Estimates, from a fitted model

For each compound: ML-estimated formation enthalpy [eV/atom]; ML-estimated highest zone-center phonon frequency [wavenumbers]; ML-estimated elastic modulus [GPa]; ML-estimated atomic volume [Å³]
AgIn3 | -0.04, 130, 29.6, 23.4
Y11Ta3O24 | -3.78, 843, 215, 13.34
MgN6 | 0.21, 2323, 47.6, 13.28
SmSi3Cl15 | -1.66, 588, 14.2, 29.2
BaTe0.96S0.04W2O9 | -2.24, 1028, 82, 13.99
Sr2GeS4 | -1.64, 420, 47.8, 25.3
TlAgS2 | -0.19, 314, 37.3, 25.0
N6Cl4O2 | 0.12, 1610, 10.8, 19.26
Bi0.6Y0.4BrO | -2.00, 527, 61, 20.3
GdRh3B14O27 | -2.45, 1406, 185, 9.62
MgCr2Ni6 | -0.05, 303, 204, 11.86
Be2Sn | 0.09, 474, 146, 15.27
Eu5Ge3 (I4/mcm, #140) | -0.80, 172, 58, 29.5
Cs2H4Co2O5 | -1.33, 2522, 35.2, 14.36
LuRe3O12 | -2.02, 1072, 48.9, 16.54
CuMn | -0.02, 228, 128, 13.33
ZnCO | -0.91, 1664, 76, 12.98
AlVPt2 | -0.67, 286, 194, 14.43
LiFeF4 | -2.77, 622, 85, 11.06
La23Ni7Sb4 | -0.52, 150, 47.3, 30.1
ErGaO3 | -3.14, 694, 224, 11.82
MgP2O6 (C2/m) | -2.71, 1269, 123, 11.41
Mg0.8Cd0.2Mn1.25Sb (F-43m, #216) | -0.28, 265, 70, 21.1
Pr0.2Gd0.8CoO2.968 (Pnma, #62) | -2.61, 675, 239, 10.79